tetragonal TiTaY10Ge8 (No. 99) was studied in ML-DFT-r2SCAN, where its reflectivity for light of wavelength 450 nm equals 43.9 %.
Neutral Vac_O in monoclinic V2Y2Ca9Ge3O11 (No. 6) (O-rich) was studied in ML-r2SCAN+rVV10, where its change in total magnetic moment equals 0.02 Bohr magnetons.